# Surrogate-model predictions for materials that may not exist (not calculations)

With ML-r2SCAN with HSE06 band edges, we obtain for Cr$_{Zn}$ in zinc metavanadate (space group C2/m) (remark: further charges may be stable) an acceptor level (0/−) above E$_v$ of 3.37 eV.

Calculations on the Ga$_{0.6875}$In$_{0.3125}$Sb–InSb$_{0.5625}$P$_{0.4375}$ heterointerface, (001) orientation, at the in-plane lattice constant of GaSb with ML-HSE06 + SOC (remark: this method failed a lab check) yield a conduction-band edge of the second layer above that of the first layer of -0.29 eV.

With ML-G0W0 with spin-orbit coupling, we obtain for Li3BeTaO5 (space group P-1) an estimated energy band gap of 6.77 eV.

With ML-r2SCAN, we obtain for Mg3RhIn3Ge2 (space group P-62m) a shear modulus G of 28.1 GPa.

Calculations on the CdTe$_{0.3125}$Se$_{0.6875}$–In$_{0.1875}$Al$_{0.25}$Ga$_{0.5625}$As$_{0.3125}$Sb$_{0.6875}$ heterointerface, (001) orientation, at the in-plane lattice constant of InAs with ML-HSE06 + SOC (remark: this method failed a lab check) yield a valence-band edge of the first layer above that of the second layer of -0.81 eV.

Calculations on Ti$_2$Zr (space group P6/mmm) with ML-r2SCAN+rVV10 yield a shear modulus G of 58 GPa.

Calculations on the (001) surface of YRuPdGe2 (space group I-4m2) with ML-r2SCAN yield a work function of 2.81 eV.

With ML-r2SCAN, we obtain for ZnPd$_3$Zr$_2$ (space group P6$_3$/mmc) an estimated energy band gap of 0.00 eV.

With ML-r2SCAN with hybrid band edges, we obtain for an amorphous P$_{0.9}$Sr$_{0.1}$O$_{2.35}$/Ge stack (remark: a learned potential made the glass; this method failed a lab check) a ΔE$_c$ (insulator relative to the semiconductor) of 4.59 eV.

Calculations on TiW(110) [bcc (110)]/InS(100) with ML-r2SCAN+rVV10 with HSE06 band edges (remark: this method failed a lab check) yield an n-SBH of 0.17 eV.

Calculations on CrCuP$_2$Te$_6$ (space group P$\bar{1}$) with ML-HSE06 yield an estimated energy band gap of 0.64 eV.

Calculations on a-Al$_{17.3}$Y$_{15.4}$Si$_{3.8}$Ta$_{1.9}$O$_{61.5}$ with an ML model of a learned potential yield a ρ$_{mass}$ of 4.22 g/cm3.

Calculations on an isolated Ir solute atom in bismuth (space group R$\bar{3}$m) with ML-r2SCAN+rVV10 yield a ΔH$_{sol}$ (elemental solute reference) of 1.92 eV.

With ML-r2SCAN+rVV10, we obtain for Li$_8$TePb$_4$Se$_3$O$_{24}$ (space group Pbcm) an estimated energy band gap of 2.82 eV.

With ML-r2SCAN, we obtain for InAlP$_2$(110) covered by HfRh an interfacial energy of 0.23 J/m2.

Calculations on MnTl$_2$GeSe$_4$ (space group I$\bar{4}$) with ML-r2SCAN+rVV10 yield a ΔE$_f$ of -0.51 eV atom⁻¹.

Calculations on CrNb$_3$Mn$_6$Sc$_2$ (space group P6$_3$mc) with ML-r2SCAN yield a ħω_p of 1.59 eV.

With ML-r2SCAN, we obtain for a (201)-oriented surface of Ni$_2$Co$_4$Pr (space group Pnnm) an E$_{surf}$ of 1.86 J/m2.

Calculations on NbS$_2$/h-BN monolayer with ML-r2SCAN+rVV10 yield an energy per unit area to separate the interface into unrelaxed slabs of 0.29 J/m2.

With ML-r2SCAN+rVV10 with HSE06 band edges, we obtain for Cr(100)/HfSe$_2$ monolayer (remark: this method failed a lab check) an n-SBH of 0.33 eV.

Calculations on a-MoHfGeTe (atomic ratio Mo:Hf:Ge:Te = 20:18:39:23) with ML-r2SCAN (remark: a learned potential made the glass) yield a DC dielectric constant of 20.4.

Calculations on the a-SiO$_2$/a-HfO$_2$ interface with Ca–Ta oxide interlayer (cation ratio 50:50) with ML-r2SCAN (remark: a learned potential made the glass; this method failed a lab check; the HfO2 is largely crystalline) yield a threshold voltage shift ΔV$_{th}$ of -0.472 V.

Calculations on an amorphous Al$_{0.9}$Zn$_{0.1}$O$_{1.45}$/GaN stack with ML-r2SCAN with hybrid band edges (remark: a learned potential made the glass; this method failed a lab check) yield a ΔE$_c$ (insulator relative to the semiconductor) of 2.27 eV.

With ML-r2SCAN+rVV10, we obtain for TiPdSc (space group P$\bar{6}$2c) a shear modulus G of 33.3 GPa.

Calculations on 4H-SiC(000$\bar{1}$) covered by V$_3$Pt with ML-r2SCAN yield an interfacial energy of 1.75 J/m2.

Calculations on the GaSb$_{0.625}$P$_{0.375}$–Al$_{0.5625}$In$_{0.4375}$As heterointerface, (001) orientation, at the in-plane lattice constant of Zn$_{0.5}$Cd$_{0.5}$Se with ML-HSE06 + SOC (remark: this method failed a lab check) yield a conduction-band edge of the second layer above that of the first layer of -0.13 eV.

With ML-r2SCANh, we obtain for Ta$_3$O$_5$ (space group P2/c) a ΔE$_f$ of -2.72 eV atom⁻¹.

With ML-HSE06, we obtain for a (10$\bar{2}$)-oriented surface of ReCd$_{11}$Te$_3$As$_{26}$ (space group C2) (from the bulk band edges) an ionization potential (IP) of 5.00 eV.

Calculations on C on N's site in Hf3O3N2 (space group Cmcm) with an ML model of the study of a defect (r2SCAN, against HSE06's band edges) (remark: further charges may be stable) yield a formation energy of the defect with the Fermi level at mid-gap, under growth conditions that favour it of 2.37 eV.

Calculations on a-SiTeSe (atomic ratio Si:Te:Se = 11:9:80) with ML-HSE06 (remark: a learned potential made the glass) yield an estimated band gap E$_g$ excluding band-tail states of 2.14 eV.

With ML-r2SCAN, we obtain for Co$_3$Zr$_4$Si (space group Pm) (remark: without LO-TO splitting) a highest Γ-point phonon frequency of 312 cm-1.

Calculations on Al3Pd on amorphous ZrO2 with 4.5 O/nm² between them with ML-r2SCAN (remark: a learned potential made the glass) yield a work per unit area to separate the interface without relaxation of 3.28 J/m2.